Estimates for ideal, clean interfaces

the Co2MnSi(110)/ScNi2(110) interface was studied in ML-r²SCAN+rVV10, where its ideal work of separation (W_sep) equals 4 J/m^2.
the NbAs(001)/KMgF3(100) interface was studied in ML-r²SCAN+rVV10 (remark: this method failed a lab check: work of separation), where its ideal work of separation (W_sep) equals 0.7 J/m^2.
Within ML-r²SCAN+rVV10, the YbHg(111)/Sc5Si3(0001) interface is found to have an ideal work of separation (W_sep) of 2.1 J/m^2.
the Pd7Se2(001)/La2GeI2(0001) interface was studied in ML-r²SCAN+rVV10 (remark: this method failed a lab check: work of separation), where its ideal work of separation (W_sep) equals 0.5 J/m^2.
the Co2Si(101)/LiPb(10-11) interface was studied in ML-r²SCAN+rVV10, where its ideal work of separation (W_sep) equals 2.3 J/m^2.
Within ML-r²SCAN+rVV10, the CoSn(10-10)/δ-NbN(100) interface is found to have an ideal work of separation (W_sep) of 2.1 J/m^2.
the PtCoO2(01-12)/BeF2(10-10) interface was studied in ML-r²SCAN+rVV10 (remark: this method failed a lab check: work of separation), where its ideal work of separation (W_sep) equals 0.9 J/m^2.
the TmIn3(100)/ZrSe2(0001) interface was studied in ML-r²SCAN+rVV10 (remark: this method failed a lab check: work of separation), where its ideal work of separation (W_sep) equals 1.1 J/m^2.
the ScRh3(110)/PdSb2(110) interface was studied in ML-r²SCAN+rVV10, where its ideal work of separation (W_sep) equals 3.7 J/m^2.
the Ca4P2O(001)/B2O3(01-11) interface was studied in ML-r²SCAN+rVV10, where its ideal work of separation (W_sep) equals 0.8 J/m^2.
Within ML-r²SCAN+rVV10, the InGaN2(010) [wurtzite (10-10)]/LiF(100) interface is found to have an ideal work of separation (W_sep) of 0.7 J/m^2.
the BeS(100)/cubic C(100) interface was studied in ML-r²SCAN+rVV10, where its ideal work of separation (W_sep) equals 1.8 J/m^2.
the MgPd(100)/PaN(100) interface was studied in ML-r²SCAN+rVV10, where its ideal work of separation (W_sep) equals 2.9 J/m^2.
the TaC(100)/NiMnSb(100) interface was studied in ML-r²SCAN+rVV10, where its ideal work of separation (W_sep) equals 2.4 J/m^2.
the Cr2AlC(10-10)/KCuO2(110) interface was studied in ML-r²SCAN+rVV10 (remark: this method failed a lab check: work of separation), where its ideal work of separation (W_sep) equals 1.3 J/m^2.